Values estimated by a neural network for real and hypothetical materials (not simulated directly):

compound & space group & theory & Poisson ratio \\
\hline
tetragonal La$_3$MgPd$_{12}$ & P4/mmm & ML-DFT-r2SCAN & 0.349 \\
tetragonal CdHCl & P4/nmm & ML-DFT-r2SCAN & 0.317 \\
orthorhombic Cu$_4$Au$_3$Ni & Immm & ML-DFT-r2SCAN & 0.379 \\
triclinic Zn$_5$Sn$_4$GeAs$_7$P$_3$ & P$\bar{1}$ & ML-DFT-r2SCAN & 0.256 \\
orthorhombic Cu$_3$V$_4$O$_{12}$ & Imm2 & ML-DFT-r2SCAN & 0.324 \\
orthorhombic BaSc$_6$Co$_2$Ni$_3$Te$_3$ & Cmm2 & ML-DFT-r2SCAN & 0.285 \\
triclinic KCu$_2$H$_{23}$C$_{26}$O$_7$ & P1 & ML-r²SCAN+rVV10 & 0.326 \\
tetragonal HfMg$_4$Ta$_3$SnPt$_6$ & P4/nmm & ML-DFT-r2SCAN & 0.329 \\
ZnCoO(NbO4) & P-1 & ML-r²SCAN+U & 0.326 \\
hexagonal V$_4$PdC$_2$P & P$\bar{6}$m2 & ML-DFT-r2SCAN & 0.295 \\
monoclinic C$_6$H$_8$Br$_2$O$_4$Pb$_2$ & P2$_1$/c & ML-r²SCAN+rVV10 & 0.303 \\
cubic ScHfPd$_6$ & Fm$\bar{3}$m & ML-DFT-r2SCAN & 0.298 \\